ML-r2SCAN gives Sc₂AlGa₃Ir (Fm3̄m) a bulk modulus of 118 GPa. ML-r2SCAN predicts that Al and B on each other's sites in LaRu2Al2B (P4/mmm) (charge: 0) has an energy to exchange two nearby atoms of 2.73 eV. ML-RPBE predicts that the (001) Pd₅PbPt surface (I4/mmm) has an adsorption energy of C by RPBE of 2.11 eV. ML-r²SCAN+rVV10 with HSE06 band edges gives the face-centered cubic Al(100)/cubic GaP(110) interface (remark: this method failed a lab check) an electron barrier of 1.14 eV. ML-r²SCAN, quasi-harmonic to first order gives C15H13NO2 (I4/mmm) a mean linear thermal expansion at 300 K by r2SCAN of 21.2 10⁻⁶/K. ML-r²SCAN+rVV10 gives Ba₂PaTl₃Se₃S₃ (P2₁) (remark: without LO-TO splitting) a highest zone-center phonon of 297 cm⁻¹. ML-r2SCAN predicts that Pt₉ZnNi₂ (P4/mmm) has an estimated band gap of 0.00 eV. ML-r2SCAN gives Mo5Ti2Sb (I4/mcm) a shear modulus of 93 GPa. ML-r²SCAN+rVV10 gives Fm-3m ZrN(100) on Pbcm CaNb2O4(010) (remark: this method failed a lab check) a work of separation of 0.94 J/m². an ML model of a dielectric-dependent hybrid+SOC gives a Ba₀.₅Sr₀.₅Ti₀.₅Ge₀.₅O₃/LaSc₀.₅Ga₀.₅O₃ heterostructure, coherently strained to (001)-oriented KTa₀.₅Nb₀.₅O₃ (remark: this method failed a lab check) an electron barrier from the first layer into the second of 2.02 eV. ML-r2SCAN predicts that Zr₂CoPd (C2/m) has a plasma frequency of 2.75 eV. ML-r²SCAN+rVV10 predicts that CsRbPbSe₃ (C2/m) has an electron effective mass of 0.71 electron masses. ML-r²SCAN+rVV10 predicts that the (31̄2̄1) Lu₅AgSe₈ surface (R3) has a surface energy of 0.72 J/m². ML-r²SCAN+rVV10 predicts that Mn₂Se₂S (R3̄m) has a formation energy of -0.82 eV per atom. ML-r2SCAN predicts that the (131) TiCo₆Zn₅ surface (Cmmm) has a surface energy of 1.85 J/m². an ML model of a learned potential gives amorphous Si63Ta20La17 oxide a density of 3.97 g/cm³. ML-r²SCAN+rVV10 with HSE06 band edges gives polar orthorhombic hafnia-structured ZrO₂(210) with a Rh(111) overlayer an electron barrier of 2.53 eV. ML-r2SCAN gives C₂₈H₃₄N₄ (P1̄) a mean linear thermal expansion at 300 K of 24.0 ppm/K. ML-HSE06 predicts that O vacancy in Rb3LuSb2O6 (P4/n) (remark: further charges may be stable) has a transition level above valence band (+1/0) of 1.87 eV. ML-HSE06+SOC gives AlAs0.1875Sb0.8125/AlAs0.5625Sb0.4375 on InP(110) (remark: this method failed a lab check) an electron barrier from the first layer into the second of 0.11 eV. ML-r2SCAN gives Hf at infinite dilution in Au (I4/mmm) a heat of solution from its element of -1.79 eV. ML-r²SCAN+U gives Ti₇GeO₁₆ (C2) (remark: without LO-TO splitting) a highest zone-center phonon of 843 cm⁻¹. ML-r²SCAN with HSE06 band edges predicts that an Al dopant on a Zn site (AlZn) in ZnAu₂S₄ (Fd3̄m) (remark: further charges may be stable) has a transition level above valence band (+1/0) of 1.10 eV. ML-DD-RSH-CAM gives an Ag vacancy (VAg) in Mg₃AlAgTe₄Se (I4̄2m) (remark: further charges may be stable) a transition level above valence band (0/-1) of 0.45 eV.